ML-r2SCAN+rVV10 predicts that NaAcTe2 (P63/mmc) has a shear modulus μ of 16 GPa.
ML-r2SCAN+rVV10 predicts that non-crystalline (Ga₂O₃)₀.₄₈(Li₂O)₀.₂₇(Al₂O₃)₀.₁₉(B₂O₃)₀.₀₆ (remark: a learned potential made the glass) has a tensile modulus of 99 GPa.